Surrogate-model predictions

At the ML-r²SCAN+rVV10 level, cubic MgAg (111) on top of cubic CdTe (111)A (remark: this method failed a lab check: work of separation) shows a W_sep of 1.1 J/m^2.
At the ML-r²SCAN+rVV10 level, rhombohedral RbPrSe2 (10-11) on top of rhombohedral KPrS2 (10-14) shows a W_sep of 0.4 J/m^2.
According to ML-r²SCAN+rVV10, tetragonal NbIr (101) on top of orthorhombic Si2CN4 (100) (remark: this method failed a lab check: work of separation) has a W_sep of 2.2 J/m^2.
At the ML-r²SCAN+rVV10 level, P-6m2 ZrTe(10-10) on Fm-3m BaO(100) (remark: this method failed a lab check: work of separation) shows a W_sep of 0.4 J/m^2.